At the ML-r2SCAN+rVV10 level, a Pt3Sn(111)/rock salt-structured BaO(110) stack (remark: this method failed a lab check) shows an ideal work of separation (W_sep) of 1.39 J/m². According to ML-DFT-r2SCAN, MgMnFe4Cu4Rh10 in P4/mmm, no. 123 has a bulk modulus B0 of 203 GPa. According to ML-r2SCAN+rVV10, LaScAl4Ga6Ir4 in P-4m2, no. 115 has a G-modulus of 52 GPa. According to ML-DFT-HSE06, V_{Te} in ordered KSbTe1.5S0.5 in P2_1/c, no. 14 (remark: further charges may be stable) has a transition level ε(+1/0) measured from the VBM of 0.55 eV. At the ML-r2SCAN+rVV10 level, amorphous 48.5Ta2O5·46.2HfO2·5.4Sc2O3 (remark: a learned potential made the glass) shows an energy of formation ΔEf of -3.27 eV atom⁻¹. According to ML-DFT-r2SCAN, HfMo3(011) in Imma, no. 74 has a work function of 3.67 eV. According to ML-r2SCAN+rVV10, LiTaCoIn in F-43m, no. 216 has a CBM effective mass of 1.14 m_e. At the ML-DFT-r2SCAN level, a Ni3Ge/6H-SiC(0001) stack shows an areal energy density of the interface of 1.25 J/m². At the ML-r2SCAN+rVV10 with HSE06 band edges level, fcc Cu(100) deposited on monoclinic ZnWO4(110) (remark: this method failed a lab check) shows an n-type barrier height of 0.58 eV. At the ML-DFT-HSE06 level, Hf3GeO8 in P-1, no. 2 shows a predicted band-gap energy of 5.71 eV. According to ML-DFT-r2SCAN, amorphous Si0.545Al0.405Y0.05O1.356N0.278 (remark: a learned potential made the glass) has a per-atom formation energy of -2.67 eV atom⁻¹. According to ML-r2SCAN+rVV10 with HSE06 band edges, tetragonal ZrO2(001) grown on orthorhombic Te2SO7(010) has a valence-band offset (ZrO2 minus Te2SO7) of 1.25 eV. According to ML-DFT-r2SCAN, LiGe3MoN5 in Pccm, no. 49 has a predicted band-gap energy of 0.78 eV. At the ML-DFT-PBEsol level, Pd6Sn5 in C2/c, no. 15 shows a resistivity ρ at 300 K of 23.5 μΩ cm. According to ML-DFT-r2SCAN, Cs4Be3O5 in C2/c, no. 15 (at 300 K) has an isotopically pure κph of 0.80 W/(m K). According to ML-r2SCAN with HSE06 band edges, Mg2Y on InAs(001) (remark: this method failed a lab check) has an n-type barrier height of -0.66 eV. At the ML-r2SCAN+rVV10 level, amorphous La24Ge9Se67 (remark: a learned potential made the glass) shows a material density of 5.34 g/cm3. According to ML-r2SCAN+rVV10, amorphous Al49Hf45Ba6 oxide (remark: a learned potential made the glass) has an energy of formation ΔEf of -3.48 eV atom⁻¹. At the ML-DFT-HSE06 level, Tl2Mn3Br8 in C2/m, no. 12 shows a predicted band-gap energy of 4.17 eV. At the ML-DFT-r2SCAN level, Cs3BO3 in R-3c, no. 167 shows a CBM effective mass of 0.50 m_e. According to ML-DFT-r2SCAN, the (110) surface of FeCoAl in P42/mnm has a work function of 4.75 eV. At the ML-r2SCAN+rVV10 level, LaCuAs3 in P1 shows a bulk modulus B0 of 76 GPa. According to ML-DFT-r2SCAN, a dilute Nb solute in V in Im-3m has an E_sol relative to the pure solute element of 0.22 eV. At the ML-r2SCAN+U level, neutral V_{Mn} in Li2MnTiO4 in P4_122, no. 91 (Mn-rich) shows a ΔEf of 2.74 eV. At the ML-DFT-r2SCAN level, BaSeO3 in R3m, no. 160 (remark: without LO-TO splitting) shows a highest optical phonon frequency at Γ of 737 1/cm. According to ML-r2SCAN+rVV10, double-layer InTe (remark: this method failed a lab check) has an interfacial work of separation of 0.229 J/m². At the ML-r2SCAN+rVV10 level, Cs2SiCl5F in I4mm, no. 107 shows a CBM effective mass of 0.62 m_e. At the ML-r2SCAN+rVV10 level, rhombohedral PdCoO2(01-12) grown on rhombohedral Bi2Se3(0001) (remark: this method failed a lab check) shows a separation work of 0.58 J/m². According to ML-DFT-r2SCAN, the (120) surface of Mn8AlSi7N16 in P-4 has a work function of 4.22 eV. At the ML-r2SCAN+rVV10 with HSE06 band edges level, F-43m BAs(111)A on R-3m Ba3V2O8(0001) shows a valence-band offset (BAs minus Ba3V2O8) of 2.87 eV. At the ML-DFT-r2SCAN level, Cr2Zr3Cu in Ibam shows a bulk modulus B0 of 97 GPa. According to ML-DFT-HSE06, Sr2Ni(PSe4)2 in P2_1/c, no. 14 has an optical permittivity ε_opt of 5.84.